Output of a DFT surrogate for known or invented materials (not calculations).

Calculations on Mg8Cd7ZnO4Se12 in #1 with ML-HSEsol yield a V/N of 22 Å^3/atom.